A fitted model's guesses for real and hypothetical materials (not calculations)

[ML-r²SCAN+rVV10] Ge1 Se1 Sn1 Te1 (P21/m, #11): effective mass of electrons = 0.239 m₀
[ML-r²SCAN+rVV10] S18H13IN2O2 (P-1): effective mass of electrons = 4.8 m₀
[ML-r²SCAN] B1 Be2 O6 Ta1 (Ibam, #72): effective mass of electrons = 1.46 m₀
[ML-r²SCAN] Sr2AlTaO6 (P4/mmm): effective mass of electrons = 0.65 m₀
[ML-r²SCAN+U] Li1 O14 P4 V1 Zr1 (P1, #1): effective mass of electrons = 23.8 m₀
[ML-r²SCAN] Ca1 Er1 F1 O2 (P4mm, #99): effective mass of electrons = 0.51 m₀
[ML-HSE06 with spin-orbit coupling where it matters, over all directions] K3 Sb1 Se1 Te2 (Pnna, #52): effective mass of electrons = 0.67 m₀
[ML-r²SCAN+U] Be4 Co1 Cu2 K1 O8 (P-1, #2): effective mass of electrons = 9.8 m₀
[ML-r²SCAN] Li5 O5 Ta1 (C2/m, #12): effective mass of electrons = 1.01 m₀
[ML-r²SCAN+rVV10] C18H32Cl2N2O4 (P-1, #2): effective mass of electrons = 7.3 m₀
[ML-r²SCAN] Ac1 O6 Os1 Ra2 (Fm-3m, #225): effective mass of electrons = 0.87 m₀
[ML-r²SCAN+rVV10] SrCa3Se4 (P4/mmm): effective mass of electrons = 0.41 m₀
[ML-r²SCAN+rVV10] Cl1 I3 Pb2 (C2/m, #12): effective mass of electrons = 0.51 m₀
[ML-r²SCAN+rVV10] C28H28CoS2O6 (P-1, #2): effective mass of electrons = 12.6 m₀
[ML-r²SCAN] K2Sr2Ge2O7 (P1): effective mass of electrons = 0.46 m₀
[ML-r²SCAN+rVV10] K2 Na3 Rb1 Sb6 Zn6 (P1, #1): effective mass of electrons = 0.239 m₀